Surrogate-model predictions (not simulated directly).

ML-DFT (r2SCAN) run on a-Al₀.₅₁B₀.₄₄Si₀.₀₅Ox (remark: a learned potential made the glass) finished: low-frequency dielectric constant = 5.90
ML-DFT (r2SCAN) run on amorphous B66Co15Ti11Al8 oxide (remark: a learned potential made the glass) finished: low-frequency dielectric constant = 6.03
ML-DFT (r2SCAN) run on amorphous Se73Al27 oxynitride with 40% N (remark: a learned potential made the glass) finished: low-frequency dielectric constant = 9.2
ML-DFT (r2SCAN) run on amorphous Hf60B26Al14 oxide (remark: a learned potential made the glass) finished: low-frequency dielectric constant = 13.6
ML-DFT (r2SCAN) run on hafnium tantalum aluminum oxide glass (Hf0.44Ta0.33Al0.23O2.05) (remark: a learned potential made the glass) finished: low-frequency dielectric constant = 16.4
ML-DFT (r2SCAN) run on amorphous Zn54Ga30B16 oxide (remark: a learned potential made the glass) finished: low-frequency dielectric constant = 10.8
ML-DFT (r2SCAN) run on tungsten aluminum magnesium oxide glass (W0.42Al0.29Mg0.29O1.985) (remark: a learned potential made the glass) finished: low-frequency dielectric constant = 9.2
ML-DFT (r2SCAN) run on Se-Sb-Al glass (15 at.% Sb and 15 at.% Al, balance Se) (remark: a learned potential made the glass) finished: low-frequency dielectric constant = 15.4